Surrogate-model predictions

According to estimated r²SCAN+rVV10, dirhodium phosphide (111) grown on zinc tungstate (110) (remark: this method failed a lab check: work of separation) has a W_sep of 1.22 J m⁻².
According to estimated r²SCAN+rVV10, palladium(110) grown on antimony triiodide (011̄2) (remark: this method failed a lab check: work of separation) has a W_sep of 2.09 J m⁻².
According to estimated r²SCAN+rVV10, PtIn₂(111) grown on zirconium molybdate (201̄) (remark: this method failed a lab check: work of separation) has a W_sep of 0.71 J m⁻².
At the estimated r²SCAN+rVV10 level, P63/mmc Cd(10-11) on I4/mmm La2O2Te(103) (remark: this method failed a lab check: work of separation) shows a W_sep of 0.7 J m⁻².
At the estimated r²SCAN+rVV10 level, aluminum(111) grown on tantalum nitride (112̄0) [P6̄2m] shows a W_sep of 2.03 J m⁻².
At the estimated r²SCAN+rVV10 level, Cu₃AsS₄(010) grown on zinc chloride (100) shows a W_sep of 0.64 J m⁻².
According to estimated r²SCAN+rVV10, the vanadium monoboride (101) (CrB structure)/cadmium(0001) interface (remark: this method has passed no lab check, and failed one on pairs that react) has a W_sep of 1.94 J m⁻².
At the estimated r²SCAN+rVV10 level, Hf₃AlN(021) grown on calcium(110) shows a W_sep of 1.87 J m⁻².
At the estimated r²SCAN+rVV10 level, P63mc MoN(10-10) on R-3m LiPb(10-11) shows a W_sep of 1.73 J m⁻².
At the estimated r²SCAN+rVV10 level, P-421c Pd4Se(100) on Pnma LaFeO3(100) (remark: this method failed a lab check: work of separation) shows a W_sep of 1.53 J m⁻².
At the estimated r²SCAN+rVV10 level, I-42d ZnSnP2(100) on Fm-3m SrO(100) shows a W_sep of 0.31 J m⁻².
According to estimated r²SCAN+rVV10, iridium monosilicide (011) grown on hexagonal cobalt(0001) has a W_sep of 3.64 J m⁻².